Surrogate-model predictions

- C (Fd-3m), Ca-C pair (Ca_C–Cᵢ): ML-estimated HSE06 binding energy (positive if they attract) (Ca_C(+1) + C_i(+1) → Ca_C–C_i(+2)) 6.03 eV
- HfO₂ (Pca2₁), Nb-Ni pair (Nb_Hf–Ni_Hf): surrogate HSE06 binding energy (positive if they attract) (Nb_Hf(-2) + Ni_Hf(-3) → Nb_Hf–Ni_Hf(-5)) -0.34 eV